Crystal & Space group & Functional & Second-order elastic constant C$_{44}$ [GPa] \\
\hline
Rb$_2$PuCl$_6$ & No. 186 & ML-r²SCAN+rVV10 & 8 \\
CaY$_2$Se$_3$ & No. 164 & ML-r²SCAN+rVV10 & 56 \\
CaV$_2$Ir$_2$ & No. 139 & ML-r2SCAN & 52 \\
CuTl$_2$O$_4$ & No. 227 & ML-r2SCAN & 47 \\
BaNi3Cu2 & C2/c & ML-r2SCAN & 42 \\
La$_2$YMg$_3$Rh$_2$Pt & No. 38 & ML-r2SCAN & 27 \\
Y$_6$In$_3$Al & No. 11 & ML-r2SCAN & 36 \\
Sn$_3$SbTe$_2$ & No. 107 & ML-r²SCAN+rVV10 & 10 \\
CaRu4Si3 & P4/mmm & ML-r2SCAN & 59 \\
Ba$_4$ZnTi & No. 123 & ML-r²SCAN+rVV10 & 9 \\
HfFeAsSb & No. 186 & ML-r2SCAN & 80 \\
In13Pd21Pt28Au5 & P2 & ML-r2SCAN & 62 \\
KCr$_4$CuF$_{15}$ & No. 11 & ML-r²SCAN+U & 33 \\
Sr$_2$ScRh$_3$As$_4$ & No. 115 & ML-r2SCAN & 42 \\
Mn$_8$Sb$_9$Mo$_{12}$As$_6$ & No. 63 & ML-r2SCAN & 56 \\
Zr$_5$Nb$_{10}$Al$_3$Sb$_6$ & No. 62 & ML-r2SCAN & 66 \\
YMnCo2B2 & P6/mmm & ML-r2SCAN & 111 \\
W$_3$Ni & No. 221 & ML-r2SCAN & 148 \\
CaIn2TeS3 & Cmcm & ML-r2SCAN & 10 \\
Hf$_2$Cu$_4$MgGe$_3$ & No. 115 & ML-r2SCAN & 69 \\
Sc$_4$PdIn$_3$ & No. 123 & ML-r2SCAN & 56 \\
Pd$_5$TaC$_6$ & No. 12 & ML-r2SCAN & 70 \\
SrNiPdMg$_5$ & No. 44 & ML-r2SCAN & 21 \\
Sc2Co6NiMo & P-6m2 & ML-r2SCAN & 46 \\
WHfO & No. 69 & ML-r2SCAN & 104 \\
Lu$_2$Cu$_2$O$_5$ & No. 33 & ML-r2SCAN & 54 \\
Sc$_4$Cu$_2$In$_5$ & No. 10 & ML-r2SCAN & 53 \\
Nb$_6$C$_3$N & No. 146 & ML-r2SCAN & 120 \\
Pd$_3$PtAu$_2$ & No. 123 & ML-r2SCAN & 69 \\
PaCu$_2$As$_2$ & No. 12 & ML-r²SCAN+rVV10 & 44 \\
Ca$_3$Ta$_2$O$_8$ & No. 88 & ML-r2SCAN & 59 \\
Ca$_4$NiO$_5$ & No. 12 & ML-r²SCAN+U & 79 \\